Estimates, from a fitted model

ML-estimated enthalpy of formation ΔH_f [eV/atom]:
Mn3Ge10: -0.04
TaCoO4: -2.3
bismuth monophosphide: -0.02
LiMg3: -0.06
Sr3BiCl3O3: -2.6
Ce2P3N10 (C2/c): -0.8
Zr0.3Ru0.7C0.74O0.14 (Fm-3m): -0.38
Eu0.9Ba0.1O: -3.1
Cd2BiSb: -0.04
AlGa6S8: -1.1
Zn0.72Co2.28O4: -1.4
AlCr2CdCl12: -1.4
Li3InAs2 (Ia-3): -0.68
Rb3YCu6I10: -0.9
TlH2N: 0.05
Zn2VH2O5: -1.8
SbIn3O7: -1.8
Eu4S7: -2.0
germanium antimonide: -0.02
Li3Er2I9: -1.5
Yb2CoO4: -3.0
ZrF3: -3.6
Ni3Ga2: -0.39
Yb3Cu4Mo3O14Cl7: -2.0
Y25FeS39: -2.3
Li2ZrFeO4: -2.6
TaTe1.46Se0.54: -0.56
Mg5V4NiO16: -2.6
Ti2Si: -0.72
Na3CuSe2: -1.0
MgHg3: -0.16
Rb4CuTi2O7 (P-1): -2.4